# Values estimated by a neural network for known or invented materials

ML-r²SCAN run on Sr3Ca6Zr2Zn4Sn9 (Pmm2) finished: absorption of a small sphere in water (700 to 1350 nm) = 4.1 μm²/μm³